Crystal & Space group & System & Functional & Remark & (0/−1) acceptor level above the valence band [eV] \\
\hline
Y2O3 & Ia-3 & O vacancy & ML-DD-RSH-CAM & further charges may be stable & 6.51 \\
Zn$_2$Si$_2$AsP$_3$ & C2, #5 & carbon incorporated on the arsenic sublattice & ML-DFT-HSE06 & further charges may be stable & 0.03 \\
iridium(III) oxide & Fdd2, #43 & missing iridium atom & ML-DFT-HSE06 & further charges may be stable & 0.66 \\
SrZn2(AsO4)2 & P21/c & Li on Zn's site & ML-DFT-HSE06 & further charges may be stable & 1.02 \\
PtN2 & Pa-3 & interstitial H & ML-DFT-HSE06 & further charges may be stable & 1.88 \\
WSeS & R3m & W vacancy & ML-r2SCAN+rVV10 with HSE06 band edges & further charges may be stable & 0.39 \\
Hf3GeO8 & I-42m & Al on Hf's site & ML-DD-RSH-CAM & further charges may be stable & 1.66 \\
barium magnesium niobate & P$\bar{3}$m1, #164 & nitrogen incorporated on the oxygen sublattice & ML-DD-RSH-CAM & further charges may be stable & 2.65 \\
MgHgSb4 & F222 & Cr on Sb's site & ML-DFT-HSE06 & further charges may be stable & 0.31 \\
MgZnPo$_2$ & Pna2$_1$, #33 & zinc antisite on the polonium site & ML-DFT-HSE06 & further charges may be stable & 1.22 \\
niobium oxyphosphate & P2$_1$2$_1$2$_1$, #19 & silicon incorporated on the niobium sublattice & ML-DD-RSH-CAM & further charges may be stable & 2.86 \\
HfTi$_3$O$_8$ & P1, #1 & manganese incorporated on the hafnium sublattice & ML-r2SCAN with HSE06 band edges & further charges may be stable & 2.28 \\
CuZn$_3$ScS$_5$ & P1, #1 & copper antisite on the zinc site & ML-DFT-HSE06 & further charges may be stable & 0.50 \\
Na$_6$BP(PO$_4$)$_2$ & Imm2, #44 & calcium incorporated on the sodium sublattice & ML-DFT-HSE06 & further charges may be stable & 2.10 \\
silver gallium selenide & I$\bar{4}$2d, #122 & missing silver atom & ML-DFT-HSE06 & further charges may be stable & 0.03 \\
titanium disulfide & R$\bar{3}$m, #166 & tin incorporated on the titanium sublattice & ML-DD-RSH-CAM & further charges may be stable & 0.88 \\
LaZnAsO & P4/nmm, #129 & magnesium incorporated on the lanthanum sublattice & ML-r2SCAN with HSE06 band edges & further charges may be stable & 0.00 \\
Cu$_2$HgGeS$_4$ & Pmn2$_1$, #31 & lithium incorporated on the mercury sublattice & ML-r2SCAN with HSE06 band edges & further charges may be stable & 0.04 \\
K$_2$MgH$_4$ & I4/mmm, #139 & cobalt incorporated on the magnesium sublattice & ML-r2SCAN with HSE06 band edges & further charges may be stable & 3.71 \\
SrAl$_2$Sb$_2$O$_7$ & R32, #155 & tin incorporated on the antimony sublattice & ML-DFT-HSE06 & further charges may be stable & 1.92 \\
PbGeTe$_2$ & Pmma, #51 & missing lead atom & ML-DFT-HSE06 & further charges may be stable & 0.01 \\
C6H5K2RbO7 & P-1 & N on O's site & ML-DFT-HSE06 & further charges may be stable & 3.67 \\
HgAl$_4$P$_4$Se & R3m, #160 & phosphorus antisite on the selenium site & ML-r2SCAN with HSE06 band edges & further charges may be stable & 0.61 \\
CdSnSbP & Cc & Al on Sn's site & ML-DFT-HSE06 & further charges may be stable & 0.01 \\
Y2Sc2Te3Se3 & P1 & Bi on Te's site & ML-r2SCAN+rVV10 with HSE06 band edges & further charges may be stable & 0.34 \\
CsMgSb & P4/nmm & interstitial Sb & ML-DFT-HSE06 & further charges may be stable & 0.96 \\
CeCuMgS$_3$ & C2/c, #15 & missing sulfur atom & ML-r2SCAN with HSE06 band edges & further charges may be stable & 1.80 \\
gallium antimonide & P6$_3$mc, #186 & silicon incorporated on the antimony sublattice & ML-r2SCAN+rVV10 with HSE06 band edges & further charges may be stable & 0.02 \\
LaP5O14 & C2/c & interstitial O & ML-r2SCAN with HSE06 band edges & further charges may be stable & 2.70 \\
BaSr$_3$F$_8$ & Pm$\bar{3}$m, #221 & sulfur incorporated on the fluorine sublattice & ML-r2SCAN with HSE06 band edges & further charges may be stable & 4.82 \\
SrIn2P2 & P63/mmc & N on P's site & ML-r2SCAN+rVV10 with HSE06 band edges & further charges may be stable & 1.06 \\
Al$_2$SiO$_5$ & P$\bar{1}$, #2 & aluminum antisite on the silicon site & ML-DD-RSH-CAM & further charges may be stable & 2.75 \\